an ML model of the study of adsorption in HSE06+D4 (starting from r²SCAN's structures) predicts that the (31-2) surface of Ta2Cr3C4 (C2/m) has an adsorption energy ΔE_O calculated with HSE06+D4 of -0.93 eV.

ML-DFT (r2SCAN) predicts that Al3Cr3K2 (Amm2) has a bulk modulus B0 of 26.2 GPa.